{"formula": "Si-terminated La2SiO5 (010)/Ni (001) interface", "xc": "ML-r2SCAN+rVV10 with HSE06 band edges", "electron barrier [eV]": 2.30}
{"formula": "BiScO3/Ca0.5Pb0.5HfO3 heterostructure grown on SrZr0.75Sn0.25O3(001)", "xc": "an ML model of a dielectric-dependent hybrid + SOC", "remark": "this method failed a lab check", "hole barrier from the first layer into the second [eV]": -0.27}
{"formula": "LiFe2Se", "sg": "Fm-3m", "case": "(221) surface", "xc": "ML-BEEF-vdW, on RPBE's structures", "adsorption energy of OOH by BEEF-vdW [eV]": 2.69}
{"formula": "Ca4Sb2O", "sg": "I4/mmm", "case": "Sb vacancy, in the growth that favours it most", "xc": "ML-r2SCAN+rVV10 with HSE06 band edges", "remark": "further charges may be stable", "formation energy with Fermi level in mid gap [eV]": 0.41}
{"formula": "Mg3Zn(P2O7)2", "sg": "P21/c", "xc": "ML-r2SCAN+U", "predicted band gap [eV]": 5.50}
{"formula": "tetragonal Ni9CrHf2", "sg": "P4/mmm, #123", "xc": "ML-r²SCAN", "energy of formation [eV/atom]": -0.28}
{"formula": "In0.4375Ga0.5625P/Al0.375Ga0.625Sb on GaSb(001)", "xc": "ML-HSE06 + SOC", "remark": "this method failed a lab check", "electron barrier from the first layer into the second [eV]": 0.81}
{"formula": "rhombohedral AlZr2N (10-10) surface", "sg": "R-3m, #166", "xc": "ML-r²SCAN", "work function [eV]": 3.54}